Neural-network predictions for known or invented materials (not first-principles results).

Compound & Symmetry & Method & Estimated band gap with spin-orbit coupling [eV] \\
\hline
RbTe$_2$I$_8$ & C2/m & ML-r2SCAN+rVV10 & 0.04 \\